Properties predicted by machine learning for real and hypothetical materials:

[ML-r2SCAN meta-GGA] YNi deposited on 6H-SiC(000-1): interfacial energy per unit area (γ_int) = 1.02 J m⁻²
[ML-r2SCAN meta-GGA] GdB2 deposited on BeTe(001): interfacial energy per unit area (γ_int) = 0.03 J m⁻²
[ML-r2SCAN meta-GGA] NiAl deposited on CdZnTe2(001): interfacial energy per unit area (γ_int) = 1.31 J m⁻²
[ML-r2SCAN meta-GGA] AuCu3 deposited on GaP(110): interfacial energy per unit area (γ_int) = 1.01 J m⁻²
[ML-r2SCAN meta-GGA] Sc3RuC4 on H-terminated diamond(111): interfacial energy per unit area (γ_int) = 0.43 J m⁻²
[ML-r2SCAN meta-GGA] ZrAg on AlGaN2(000-1): interfacial energy per unit area (γ_int) = 0.34 J m⁻²
[ML-r2SCAN meta-GGA] PtBi on InGaP2(110): interfacial energy per unit area (γ_int) = 0.46 J m⁻²
[ML-r2SCAN meta-GGA] Pd3Pb on Ga2AsSb(001): interfacial energy per unit area (γ_int) = 0.02 J m⁻²